Estimates, from a fitted model

For each compound: ML-estimated band gap energy [eV]; ML-estimated highest Γ-point phonon frequency [cm-1]; ML-estimated coefficient of thermal conductivity [W/(cm K)]; ML-estimated volume per atom V₀ [Å³]
B0.3Ga0.7P | 2.1, 654, 0.276, 17.58
Al8Mo3O21 | 3.7, 975, 0.067, 10.61
Y3Ga0.97B0.03O6 | 5.5, 725, 0.0397, 13.31
TeBr2 | 1.9, 221, 0.0097, 33.8
Ba6Al4Co14O33 | 1.3, 782, 0.0318, 12.06
CsLaSe3Zn | 2.8, 230, 0.0080, 32.0
Rb2TiAs2Te4 | 0.8, 307, 0.0054, 33.6
KAlSeTe (R-3m) | 2.7, 392, 0.0126, 30.6
Cs3AlS3 | 3.8, 460, 0.0056, 34.7
Zn0.65Co0.35S (P63mc) | 2.4, 355, 0.0432, 19.19
MnH10CO8 | 4.6, 3608, 0.0141, 8.76
EuAgSe2 | 1.3, 165, 0.0097, 24.4
Lu0.25Ho0.75VO4 | 3.7, 897, 0.065, 13.18
BaAs | 0.71, 205, 0.0142, 35.7
SrGa2Co2GeS8 | 1.9, 445, 0.0125, 21.1
NdRbAg2Se2.1Te0.9 | 1.6, 189, 0.0058, 28.2